Within ML-r²SCAN+rVV10 with HSE06 band edges, the PbF2(111) (Fm-3m)/TaON(100) (P2_1/c) heterojunction is found to have a barrier height for holes going from the film to the substrate of -1.13 eV.

Within ML-r²SCAN+rVV10 with HSE06 band edges, the 6H SiC(10-10)/Ba2HfO4(001) (I4/mmm) heterojunction is found to have a barrier height for holes going from the film to the substrate of 1.85 eV.

Within ML-r²SCAN+rVV10 with HSE06 band edges, the BaTiO3(100) (Amm2)/BaO(100) (Fm-3m) heterojunction is found to have a barrier height for holes going from the film to the substrate of -0.28 eV.

Within ML-r²SCAN+rVV10 with HSE06 band edges, the SrMg2Sb2(10-11) (P-3m1)/Ba3GeO(010) (Pnma) heterojunction is found to have a barrier height for holes going from the film to the substrate of -0.74 eV.

Pa-3 PtP2(100) on Pnma LaYO3(100) was studied in ML-r²SCAN+rVV10 with HSE06 band edges, where its barrier height for holes going from the film to the substrate equals 2.71 eV.

Within ML-r²SCAN+rVV10 with HSE06 band edges, the Bi2O3(010) (P2_1/c)/Ag3AsS4(010) (Pmn2_1) heterojunction is found to have a barrier height for holes going from the film to the substrate of -0.39 eV.

Within ML-r²SCAN+rVV10 with HSE06 band edges, the MoS2(0001) (R3m)/BaTiO3(110) (P4mm) heterojunction is found to have a barrier height for holes going from the film to the substrate of 1.45 eV.

the Ca3BiN(110) (Pm-3m)/WS2(0001) (P6_3/mmc) heterojunction was studied in ML-r²SCAN+rVV10 with HSE06 band edges, where its barrier height for holes going from the film to the substrate equals 1.44 eV.

the Sc2S3(001) (Fddd)/BaWO4(001) (I4_1/a) heterojunction was studied in ML-r²SCAN+rVV10 with HSE06 band edges, where its barrier height for holes going from the film to the substrate equals 3.18 eV.

Within ML-r²SCAN+rVV10 with HSE06 band edges, Pmc21 AlInN2(010) [wurtzite (10-10)] on F-43m BN(110) is found to have a barrier height for holes going from the film to the substrate of 0.23 eV.

Fm-3m RbI(100) on Cmcm BaZnOS(110) was studied in ML-r²SCAN+rVV10 with HSE06 band edges, where its barrier height for holes going from the film to the substrate equals -1.42 eV.

the BaNb2O6(010) (C222_1)/PdP2O6(010) (Pmna) heterojunction was studied in ML-r²SCAN+rVV10 with HSE06 band edges, where its barrier height for holes going from the film to the substrate equals 0.55 eV.